{"formula": "RbLi6AsO6", "sg": "Cm", "xc": "ML-r²SCAN", "mean κ_lat at 300 K with no phonon–isotope scattering (r2SCAN phonon BTE) [W/m·K]": 4.2}
{"formula": "KYSiTe4", "sg": "P21", "case": "at 300 K", "xc": "ML-r2SCAN+rVV10", "isotopically pure κph [W/m·K]": 0.61}
{"formula": "SrCa7Sn6Te11S3", "sg": "Aem2", "case": "temperature: 300", "xc": "ML-r2SCAN+rVV10", "mean κ_lat at 300 K with no phonon–isotope scattering (r2SCAN phonon BTE) [W/m·K]": 1.20}
{"formula": "CdZnS2", "sg": "P3m1", "xc": "ML-r²SCAN", "mean κ_lat at 300 K with no phonon–isotope scattering (r2SCAN phonon BTE) [W/m·K]": 11.5}